Surrogate-model predictions

[ML-estimated HSE06] monoclinic HfO2, single N interstitial with the Li-on-Hf substitution as its nearest neighbour: binding energy of the -4 complex = -0.21 eV